# Learned estimates of DFT results for materials that may not exist (not simulated directly)

* PbTiO3/KTa0.75Nb0.25O3 on PrScO3(001): an ML model of a dielectric-dependent hybrid + spin-orbit coupling (remark: this method failed a lab check) electron barrier from the first layer into the second 0.01 eV
* LaScO3/BaTi0.5Sn0.5O3 heterojunction on a (001) Ba0.5Pb0.5Sn0.5Ti0.5O3 substrate: an ML model of a dielectric-dependent hybrid + spin-orbit coupling (remark: this method failed a lab check) electron barrier from the first layer into the second -1.53 eV
* KSb0.25Ta0.75O3/Pb0.5Ca0.5SnO3 heterojunction on a (001) KNbO3 substrate: an ML model of a dielectric-dependent hybrid + spin-orbit coupling (remark: this method failed a lab check) electron barrier from the first layer into the second 0.33 eV
* SrTi0.5Zr0.5O3/SrGe0.25Zr0.75O3 heterojunction on a (001) SrTiO3 substrate: an ML model of a dielectric-dependent hybrid + spin-orbit coupling (remark: this method failed a lab check) electron barrier from the first layer into the second 1.30 eV
* PbSnO3/KSb0.5Ta0.5O3 heterojunction on a (001) SrHfO3 substrate: an ML model of a dielectric-dependent hybrid + spin-orbit coupling (remark: this method failed a lab check) electron barrier from the first layer into the second 0.66 eV
* β-Al0.5In0.25Ga1.25O3/β-Ga1.5Al0.5O3 heterojunction on a (010) β-Al0.5Ga1.5O3 substrate: an ML model of a dielectric-dependent hybrid + spin-orbit coupling (remark: this method failed a lab check) electron barrier from the first layer into the second 0.29 eV
* SrHfO3/NaTaO3 heterojunction on a (001) BiScO3 substrate: an ML model of a dielectric-dependent hybrid + spin-orbit coupling (remark: this method failed a lab check) electron barrier from the first layer into the second -2.01 eV
* Y0.5La0.5GaO3/AgSbO3 heterojunction on a (001) PbHfO3 substrate: an ML model of a dielectric-dependent hybrid + spin-orbit coupling (remark: this method failed a lab check) electron barrier from the first layer into the second -3.54 eV
* β-Al0.5Ga1.5O3/β-Al1.5In0.5O3 on β-AlGaO3(−201): an ML model of a dielectric-dependent hybrid + spin-orbit coupling (remark: this method failed a lab check) electron barrier from the first layer into the second 0.56 eV
* β-Ga1.25Al0.75O3/β-Ga0.75Al1.25O3 heterojunction on a (010) β-Al0.5In1.5O3 substrate: an ML model of a dielectric-dependent hybrid + spin-orbit coupling (remark: this method failed a lab check) electron barrier from the first layer into the second 0.48 eV
* LaScO3/Sr0.5Ca0.5Zr0.75Ti0.25O3 heterojunction on a (001) Ba0.5Sr0.5Zr0.75Hf0.25O3 substrate: an ML model of a dielectric-dependent hybrid + spin-orbit coupling (remark: this method failed a lab check) electron barrier from the first layer into the second -1.67 eV
* β-Al0.5Ga1.5O3/β-Al1.25Ga0.75O3 on β-Ga2O3(001): an ML model of a dielectric-dependent hybrid + spin-orbit coupling (remark: this method failed a lab check) electron barrier from the first layer into the second 0.72 eV
* LaAl0.25Sc0.75O3/BiInO3 on LaInO3(001): an ML model of a dielectric-dependent hybrid + spin-orbit coupling (remark: this method failed a lab check) electron barrier from the first layer into the second -1.99 eV
* NaTaO3/KNbO3 heterojunction on a (001) CaTiO3 substrate: an ML model of a dielectric-dependent hybrid + spin-orbit coupling (remark: this method failed a lab check) electron barrier from the first layer into the second -1.19 eV
* β-Al1.5Ga0.5O3/β-Al0.75In0.25GaO3 on β-Ga2O3(001): an ML model of a dielectric-dependent hybrid + spin-orbit coupling (remark: this method failed a lab check) electron barrier from the first layer into the second -0.83 eV
* β-Al0.25In0.5Ga1.25O3/β-Ga2O3 heterojunction on a (001) β-Ga2O3 substrate: an ML model of a dielectric-dependent hybrid + spin-orbit coupling (remark: this method failed a lab check) electron barrier from the first layer into the second 0.20 eV